According to ML-HSE06 + spin-orbit coupling, the junction between InAs and In0.3125Ga0.6875As (substrate: In0.875Al0.125As(001)) (remark: this method failed a lab check) has a valence band offset of InAs with respect to In0.3125Ga0.6875As of -0.16 eV.
At the ML-HSE06 + spin-orbit coupling level, Al0.9375Ga0.0625N/In0.0625Al0.3125Ga0.625N on GaN(10−10) (remark: this method failed a lab check) shows a valence band offset of Al0.9375Ga0.0625N with respect to In0.0625Al0.3125Ga0.625N of -0.41 eV.
At the ML-HSE06 + spin-orbit coupling level, the junction between AlAs0.1875P0.8125 and GaAs0.5625P0.4375 (substrate: AlAs0.375P0.625(001)) (remark: this method failed a lab check) shows a valence band offset of AlAs0.1875P0.8125 with respect to GaAs0.5625P0.4375 of -0.79 eV.
At the ML-HSE06 + spin-orbit coupling level, the junction between GaAs0.1875Sb0.8125 and AlAs (substrate: GaAs(001)) (remark: this method failed a lab check) shows a valence band offset of GaAs0.1875Sb0.8125 with respect to AlAs of 1.60 eV.
At the ML-HSE06 + spin-orbit coupling level, the junction between In0.125Ga0.875N and In0.125Al0.3125Ga0.5625N (substrate: GaN(10−10)) (remark: this method failed a lab check) shows a valence band offset of In0.125Ga0.875N with respect to In0.125Al0.3125Ga0.5625N of 0.19 eV.
At the ML-HSE06 + spin-orbit coupling level, the junction between Al0.125Ga0.875As and In0.0625Al0.9375As (substrate: GaAs(001)) (remark: this method failed a lab check) shows a valence band offset of Al0.125Ga0.875As with respect to In0.0625Al0.9375As of 0.44 eV.
According to ML-HSE06 + spin-orbit coupling, AlSb/In0.5625Ga0.4375As0.75Sb0.25 on InAs(001) (remark: this method failed a lab check) has a valence band offset of AlSb with respect to In0.5625Ga0.4375As0.75Sb0.25 of -0.06 eV.
According to ML-HSE06 + spin-orbit coupling, the junction between Hg0.125Cd0.875S0.9375Se0.0625 and In0.5Ga0.5P (substrate: GaAs(001)) (remark: this method failed a lab check) has a valence band offset of Hg0.125Cd0.875S0.9375Se0.0625 with respect to In0.5Ga0.5P of -0.65 eV.
According to ML-HSE06 + spin-orbit coupling, GaN/In0.0625Al0.8125Ga0.125N on Mg0.3125Zn0.6875O(10−10) (remark: this method failed a lab check) has a valence band offset of GaN with respect to In0.0625Al0.8125Ga0.125N of 0.45 eV.
At the ML-HSE06 + spin-orbit coupling level, In0.8125Al0.1875As0.5625P0.4375/In0.3125Ga0.6875As on GaAs(001) (remark: this method failed a lab check) shows a valence band offset of In0.8125Al0.1875As0.5625P0.4375 with respect to In0.3125Ga0.6875As of -0.20 eV.
According to ML-HSE06 + spin-orbit coupling, the junction between Ge and In0.3125Ga0.6875As0.125P0.8125Sb0.0625 (substrate: In0.375Al0.625As(001)) (remark: this method failed a lab check) has a valence band offset of Ge with respect to In0.3125Ga0.6875As0.125P0.8125Sb0.0625 of 0.69 eV.
According to ML-HSE06 + spin-orbit coupling, the junction between AlAs0.8125Sb0.1875 and In0.3125Al0.6875As0.9375P0.0625 (substrate: In0.4375Al0.5625As(001)) (remark: this method failed a lab check) has a valence band offset of AlAs0.8125Sb0.1875 with respect to In0.3125Al0.6875As0.9375P0.0625 of 0.12 eV.
According to ML-HSE06 + spin-orbit coupling, In0.1875Al0.0625Ga0.75As/Al0.6875Ga0.3125As on GaAs(001) (remark: this method failed a lab check) has a valence band offset of In0.1875Al0.0625Ga0.75As with respect to Al0.6875Ga0.3125As of 0.44 eV.
According to ML-HSE06 + spin-orbit coupling, Zn0.375Cd0.625Se/In0.75Ga0.25As0.8125P0.1875 on InP(001) (remark: this method failed a lab check) has a valence band offset of Zn0.375Cd0.625Se with respect to In0.75Ga0.25As0.8125P0.1875 of -0.75 eV.
At the ML-HSE06 + spin-orbit coupling level, the junction between MgS0.8125Te0.1875 and MgS (substrate: ZnSe(001)) (remark: this method failed a lab check) shows a valence band offset of MgS0.8125Te0.1875 with respect to MgS of 1.32 eV.
At the ML-HSE06 + spin-orbit coupling level, the junction between Ge and AlP (substrate: GaAs(001)) (remark: this method failed a lab check) shows a valence band offset of Ge with respect to AlP of 1.54 eV.
According to ML-HSE06 + spin-orbit coupling, In0.125Al0.0625Ga0.8125Sb/In0.25Al0.75As0.3125Sb0.6875 on Al0.6875Ga0.3125Sb(001) (remark: this method failed a lab check) has a valence band offset of In0.125Al0.0625Ga0.8125Sb with respect to In0.25Al0.75As0.3125Sb0.6875 of 0.44 eV.
According to ML-HSE06 + spin-orbit coupling, In0.875Ga0.125As/In0.25Al0.75As0.6875Sb0.3125 on AlSb(001) (remark: this method failed a lab check) has a valence band offset of In0.875Ga0.125As with respect to In0.25Al0.75As0.6875Sb0.3125 of -0.01 eV.
According to ML-HSE06 + spin-orbit coupling, the junction between Zn0.6875Cd0.3125Se and Ge (substrate: InP(001)) (remark: this method failed a lab check) has a valence band offset of Zn0.6875Cd0.3125Se with respect to Ge of -1.44 eV.
At the ML-HSE06 + spin-orbit coupling level, the junction between Zn0.4375Cd0.5625Se and In0.4375Al0.5625As (substrate: InP(001)) (remark: this method failed a lab check) shows a valence band offset of Zn0.4375Cd0.5625Se with respect to In0.4375Al0.5625As of -0.58 eV.
At the ML-HSE06 + spin-orbit coupling level, Si0.65625Ge0.21875Sn0.125/Ge on AlAs0.5P0.5(001) (remark: this method failed a lab check) shows a valence band offset of Si0.65625Ge0.21875Sn0.125 with respect to Ge of -0.38 eV.
According to ML-HSE06 + spin-orbit coupling, In0.8125Ga0.1875As0.5625P0.4375/Cd0.125Mg0.875Se on GaAs(001) (remark: this method failed a lab check) has a valence band offset of In0.8125Ga0.1875As0.5625P0.4375 with respect to Cd0.125Mg0.875Se of 1.53 eV.
At the ML-HSE06 + spin-orbit coupling level, the junction between In0.0625Al0.625Ga0.3125As0.8125P0.1875 and In0.25Ga0.75P (substrate: MgS0.5Se0.5(110)) (remark: this method failed a lab check) shows a valence band offset of In0.0625Al0.625Ga0.3125As0.8125P0.1875 with respect to In0.25Ga0.75P of 0.00 eV.
According to ML-HSE06 + spin-orbit coupling, the junction between ZnSe and Si0.25Ge0.75 (substrate: GaAs(001)) (remark: this method failed a lab check) has a valence band offset of ZnSe with respect to Si0.25Ge0.75 of -1.31 eV.
According to ML-HSE06 + spin-orbit coupling, the junction between Si0.25Ge0.75 and In0.1875Ga0.8125As0.75P0.25 (substrate: In0.875Al0.125P(001)) (remark: this method failed a lab check) has a valence band offset of Si0.25Ge0.75 with respect to In0.1875Ga0.8125As0.75P0.25 of 0.46 eV.
According to ML-HSE06 + spin-orbit coupling, the junction between Hg0.375Cd0.625S and Hg0.5Zn0.5S0.3125Se0.6875 (substrate: MgSe0.875Te0.125(001)) (remark: this method failed a lab check) has a valence band offset of Hg0.375Cd0.625S with respect to Hg0.5Zn0.5S0.3125Se0.6875 of -0.39 eV.
According to ML-HSE06 + spin-orbit coupling, Ge/Al0.375Ga0.625As on AlAs(001) (remark: this method failed a lab check) has a valence band offset of Ge with respect to Al0.375Ga0.625As of 0.82 eV.
According to ML-HSE06 + spin-orbit coupling, the junction between Hg0.1875Zn0.25Cd0.4375Mg0.125Te and Hg0.125Zn0.375Cd0.5Te (substrate: CdTe(001)) (remark: this method failed a lab check) has a valence band offset of Hg0.1875Zn0.25Cd0.4375Mg0.125Te with respect to Hg0.125Zn0.375Cd0.5Te of -0.07 eV.
At the ML-HSE06 + spin-orbit coupling level, the junction between CdS0.625Te0.375 and In0.375Al0.625As0.875Sb0.125 (substrate: InP(001)) (remark: this method failed a lab check) shows a valence band offset of CdS0.625Te0.375 with respect to In0.375Al0.625As0.875Sb0.125 of -0.29 eV.
At the ML-HSE06 + spin-orbit coupling level, the junction between AlAs and Al0.125Ga0.875As (substrate: Si0.75Ge0.25(001)) (remark: this method failed a lab check) shows a valence band offset of AlAs with respect to Al0.125Ga0.875As of -0.51 eV.
At the ML-HSE06 + spin-orbit coupling level, the junction between In0.3125Ga0.6875As and In0.125Al0.6875Ga0.1875Sb (substrate: AlSb(001)) (remark: this method failed a lab check) shows a valence band offset of In0.3125Ga0.6875As with respect to In0.125Al0.6875Ga0.1875Sb of -0.01 eV.
According to ML-HSE06 + spin-orbit coupling, Al0.5625Ga0.4375P/In0.3125Al0.6875As0.0625P0.9375 on GaP(001) (remark: this method failed a lab check) has a valence band offset of Al0.5625Ga0.4375P with respect to In0.3125Al0.6875As0.0625P0.9375 of -0.15 eV.